Estimates, from a fitted model

# ML-estimated energy gap [eV]; ML-estimated energy of formation [eV per atom]; ML-estimated static dielectric constant; ML-estimated thermal conductivity k [W/(m K)]; ML-estimated optical dielectric constant
LaCr₀.₂₇Mg₀.₇₃O₃: 2.61 -3.25 25.5 3.5 4.68
CsCu0.99Ag0.01ZnF6: 2.81 -2.35 6.3 1.4 2.33
Cl₆GaK₂Na: 5.11 -1.95 7.0 1.0 2.63
Cs₀.₁₂Rb₁.₈₈Te: 3.01 -1.20 5.8 1.1 3.36
Sr3BAsO3: 2.67 -2.58 11.3 2.5 4.60
FeTeF: 1.24 -1.22 13.6 6.5 7.3
CsH3(SO3)2: 6.60 -1.34 5.3 1.2 2.46
Na₂Sc₂PdS₅: 1.57 -1.61 15.6 2.3 6.6
GaAs0.78Bi0.22: 0.49 -0.30 16.0 6.7 14.1
Ag₂CoO₂: 0.95 -0.68 15.3 14 6.8
Se₀.₁Te₀.₉: 0.47 -0.03 40.6 1.3 23.7
K2PtC4Br0.8N4Cl1.2: 3.75 -0.35 5.7 1.4 2.82
Er₂LiSbS₅: 1.84 -1.61 23.0 1.1 6.9
RbCuBr₃: 1.73 -1.14 7.8 0.66 3.88
CsHfCuSe₃: 1.07 -1.28 34.9 0.72 7.4
Ga₂Bi₄HS₈Cl₃: 1.81 -0.66 30.7 0.68 7.2
EuFeS₃: 0.82 -1.34 18.3 1.8 10.3
Zn0.6Cr0.4O: 2.34 -1.93 12.9 5.2 4.60
Ca5Au3O9Cl: 2.15 -2.02 10.3 2.2 4.31
Zn₀.₂₉Mg₀.₇₁Al₂O₄: 7.32 -3.32 8.2 10 2.88
Ta4Ge0.3Si0.7Te4: 0.29 -0.42 19.2 1.3 14.5
Hg0.18Cd0.82Br2: 3.76 -0.98 9.9 0.69 3.84
La2NiS4 (Cmce): 1.64 -1.88 23.0 1.4 8.0
MnZn₀.₅Sr₀.₅Fe₂N₄: 0.58 -0.41 19.8 7.5 10.6